Estimated by a model fitted to DFT

With estimated r2SCAN, we obtain for migration of the Pd interstitial in hexagonal AlN (aluminum nitride) (space group P6₃mc) (wurtzite, +2 charge state) a migration barrier of 1.51 eV.